Neural-network predictions for possibly hypothetical materials

## Fe(110)/CrB-structured VB(111)
ML-r²SCAN+rVV10 results
remark: this method failed a lab check
interfacial work of separation: 4.97 J/m²